Surrogate-model predictions

estimated HSE predicts that migration of the Be_Ge–Vac_Ge pair in rutile germanium dioxide (6- charge state) has a migration barrier of 2.28 eV.